# Values estimated by a neural network for possibly hypothetical materials

## Al$_{9}$P$_{5}$S$_{15}$Zn$_{2}$ (P31m), evaluated at temperature T = 300 K
ML-r2SCAN+rVV10 results
four-phonon share of heat-carrying phonon scattering in per cent: 7.6

## CuIn$_{3}$P$_{2}$Te$_{2}$ (P$\bar{4}$m2), evaluated at temperature T = 300 K
ML-r²SCAN results
four-phonon share of heat-carrying phonon scattering in per cent: 20.0